Estimated by a model fitted to DFT

According to surrogate HSE06, a nearest-neighbor pair of an extra, interstitial O atom and an I_Ge substitution in germanium has a Fermi-level-dependent binding energy at the conduction band's bottom of 0.28 eV.

According to ML-predicted HSE06, the first-neighbour pair formed by the Ge-on-B substitution and the Be-on-B substitution in h-BN has a binding energy in the neutral charge state of 3.82 eV.

According to ML-predicted HSE06, an empty N lattice site in the first coordination shell of Ga at an interstitial site in wurtzite GaN has a binding energy in the neutral charge state of 3.39 eV.

At the ML-HSE06 level, a nearest-neighbor pair of a Li_i interstitial and substitutional oxygen on the sulfur sublattice in 2H-MoS2 (P63/mmc) shows a binding energy of the complex formed via O_S(0) + Li_i(+1) → O_S–Li_i(+1) of 0.09 eV.

At the ML-predicted HSE06 level, a nearest-neighbor pair of La replacing an In atom and Ga in place of one In atom in bixbyite In2O3 shows a binding energy (positive if they attract) (between neutral defects) of 0.16 eV.

According to ML-estimated r2SCAN, the +1 state of interstitial F atoms in Cu2O (Pn-3m) (cuprite) has a migration barrier of 0.86 eV.

At the estimated HSE06 level, the 1NN complex of an interstitial F atom with C occupying one O site in rutile GeO2 shows a binding energy (positive if they attract) (C_O(+2) + F_i(0) → C_O–F_i(+2)) of 3.01 eV.

According to ML-HSE06, substitutional Te on the As site immediately neighbouring Na at an interstitial site in zinc-blende GaAs has a stabilization energy of the pair in Te_As(+1) + Na_i(+1) → Te_As–Na_i(+2) of -0.34 eV.